Machine-learning estimates, not calculations

surrogate HSE06 run on A-type lanthanum sesquioxide, nitrogen–carbon complex (N_O–C_O) finished: association energy for C_O^+2 + N_O^-1 → (C_O–N_O)^+1 (energy cost of separating the pair) = 2.04 eV
surrogate r2SCAN run on cuprite red copper oxide, diffusion of interstitial aluminum, q=+3 finished: migration barrier = 0.76 eV
surrogate HSE06 run on 2H-tungsten(IV) sulfide (space group P63/mmc), zirconium–zirconium complex (Zr_W–Zr_W) (remark: shallow levels aren't counted) finished: trap level E_t − E_v (−1/−2) = 0.49 eV
surrogate HSE06 run on AlN (aluminium nitride), phosphorus–indium complex (P_Al–In_Al) finished: association energy for In_Al^0 + P_Al^+2 → (In_Al–P_Al)^+2 (energy cost of separating the pair) = 0.08 eV